Calculated results with some random noise added

Formula & Symmetry & System & Functional & Remark & Result \\
\hline
monoclinic HfO2 & - & +2 state of Ta(i), unpaired electrons: 1 & approximate r2SCAN & - & long-range migration barrier (along [1 0 1]) 2.42 eV \\
4H-SiC & - & As_Si-Cl_C complex & approximate HSE06 & - & energy gain upon As_Si(+1) + Cl_C(-1) → As_Si–Cl_C(0) 1.66 eV \\
Al2O3 & C2/m & interstitial silver diffusion, θ-phase, charge +1 & approximate r2SCAN & The lowest form's or the saddle's largest moves, in the smaller cell and then in HSE06, add up to over 0.8 Å, so HSE06's value is less sure & migration enthalpy (along [0 1 0]) 0.35 eV \\
wurtzite GaN & - & Si_Ga substitutional defect next to Sc substituting for Ga & approximate HSE06 & - & pair binding energy at total charge +1 0.02 eV \\
HfZrO4 & Pc & fluorine in place of one oxygen atom, an ordered alloy & approximate HSE06 & - & ε(+1/0) referenced to the valence band edge 5.4 eV \\
diamond cubic Si & - & complex of substitutional Sb on the Si sublattice and a Si_i interstitial & approximate HSE06 & - & neutral complex dissociation energy -0.29 eV \\
BN & F-43m & complex of a Mg_B substitution and a missing N atom & approximate HSE06 & v_N can rearrange into a lower defect & binding energy in the neutral charge state 7.13 eV \\
monoclinic ZrO2 & - & Y on Zr's site & approximate HSE06 & the host may rearrange around Y_Zr(+1) & +1/0 level below the conduction band minimum 5.14 eV \\